Calculated results with some random noise added

[approximate HSE06] diamond cubic silicon, substitutional Pt impurity complexed with a substitutional Sb impurity: transition level above valence band (+1/0) = 1.18 eV
[approximate HSE06] HZO [Pc], Hf-site W complexed with a H interstitial defect, an ordered alloy (remark: some electrons of W_Hf–H_i(-3) may be the host's own): transition level above valence band (-2/-3) = 5.17 eV
[approximate HSE06] beta-silicon nitride, Si-site Ge complexed with an O interstitial defect (remark: the host may rearrange around Ge_Si–O_i(-2); the host may rearrange around O_i(-2)): binding energy (positive if they attract) (Ge_Si(0) + O_i(-2) → Ge_Si–O_i(-2)) = 0.31 eV
[approximate HSE06] anatase TiO2 [I41/amd], vacancy of O next to a vacancy of O (remark: the host may rearrange around v_O–v_O(+3); at or just beyond a band edge in HSE06): transition level above valence band (+4/+3) = 4.4 eV